Estimates for ideal, clean interfaces

* C15 YNi2 (111) on top of cubic GaP (111)B: ML-r2SCAN+rVV10 (remark: this method failed a lab check: work of separation) work of separation 3.4 J/m²
* cementite-type Cr3C (010) on top of B2 ErMg (111): ML-r2SCAN+rVV10 work of separation 3.8 J/m²
* Pm-3m TiIr3(110) on Fm-3m BaO(100): ML-r2SCAN+rVV10 (remark: this method failed a lab check: work of separation) work of separation 1.4 J/m²
* hexagonal Ti2GaC (0001) on top of cubic YIr2 (110): ML-r2SCAN+rVV10 work of separation 4.9 J/m²
* C2/c Cu6Sn5(100) on Fm-3m KI(110): ML-r2SCAN+rVV10 (remark: this method failed a lab check: work of separation) work of separation 0.5 J/m²
* hcp Er (0001) on top of TaN (10-10) [P-6m2]: ML-r2SCAN+rVV10 work of separation 3.6 J/m²
* orthorhombic PdF4 (100) on top of cubic CdTe (111)A: ML-r2SCAN+rVV10 work of separation 3.1 J/m²
* Pm-3m MgAu(110) on Pnma Ru2Si(010): ML-r2SCAN+rVV10 work of separation 2.8 J/m²
* P42/mnm MgF2(100) on Fm-3m KCl(100): ML-r2SCAN+rVV10 work of separation 0.4 J/m²
* α-V3S (110) on top of cubic HfRu (110): ML-r2SCAN+rVV10 work of separation 3.6 J/m²
* Pbcn FeAl3Si2(100) on Pmmn Ag3Sn(021): ML-r2SCAN+rVV10 work of separation 1.8 J/m²
* cubic LaZn (110) on top of rhombohedral BiAlO3 (11-20): ML-r2SCAN+rVV10 (remark: this method failed a lab check: work of separation) work of separation 3.4 J/m²
* hexagonal Zr5Al3C (10-10) on top of cubic Pd3Sn (100): ML-r2SCAN+rVV10 work of separation 4.5 J/m²
* Td-WTe2 (001) on top of monoclinic Lu2SiO5 (20-1): ML-r2SCAN+rVV10 (remark: this method failed a lab check: work of separation) work of separation 0.4 J/m²
* R-3m TlErS2(0001) on P4/nmm ThOTe(001): ML-r2SCAN+rVV10 work of separation 0.2 J/m²
* Cmcm Zr3AlN(001) on Ibam SiSe2(110): ML-r2SCAN+rVV10 (remark: this method failed a lab check: work of separation) work of separation 1.8 J/m²